## Rh6TiZr5 (C2/m), (31-2) surface
an ML model of the study of adsorption in HSE06 (starting from r2SCAN's structures) results
ΔE_H* (HSE06): -0.9 eV

## NiZnSi2O6 (Pnnm)
ML-HSE06 results
ε_inf: 2.9

## SnSc4AsN2 (C2/m)
ML-r2SCAN results
E_f: -1.5 eV per atom

## Cu2Mn3Li6Ge3Te13 (Pna2_1)
ML-r2SCANh results
predicted band gap: 1.4 eV

## amorphous Mg0.48W0.38Ga0.07Sn0.07O1.865
ML-r2SCAN+rVV10 results
remark: a learned potential made the glass
density (d): 5.4 g/cc

## amorphous Sn71Ga20Te9 oxide
ML-r2SCAN results
remark: a learned potential made the glass
static dielectric constant: 14

## Ni5Ga2Se4 (P-3m1)
ML-r2SCAN+rVV10 results
predicted band gap: 0.0 eV

## ZnSe0.75Te0.25/In0.3125Al0.0625Ga0.625As on InP(001)
ML-HSE06 + SOC results
remark: this method failed a lab check
electron barrier from ZnSe0.75Te0.25 into In0.3125Al0.0625Ga0.625As: -0.6 eV

## Cd2InCl5 (I4/mcm), indium–cadmium anti-site defect pair, charge: 0
ML-r2SCAN+rVV10 results
formation energy of a close antisite pair: 0.4 eV

## SnHf3Ba4O12 (Im-3m)
ML-HSE06 results
E_f: -3.2 eV per atom

## Mn3Fe (Immm), (001) surface
ML-r2SCAN results
DFT-r2SCAN CO adsorption energy: -2.0 eV

## Sc2Ge (Pnma), (112) surface
ML-r2SCAN+rVV10 results
surface formation energy: 1.5 J/m²

## Pd8SiSb2 (C2/m)
ML-PBEsol results
shear modulus: 37 GPa

## amorphous Ge10Se37Te53
ML-r2SCAN+D3 results
remark: a learned potential made the glass
ΔE_form: 0.0 eV per atom

## Rh(111)/monolayer SnS
ML-r2SCAN+rVV10 with HSE06 band edges results
remark: this method failed a lab check
n-SBH: 0.8 eV

## GaSbO4 (Cmmm), temperature: 300
ML-r2SCAN results
isotope-pure κph at room temperature, averaged over directions (BTE, r2SCAN): 35 W m-1 K-1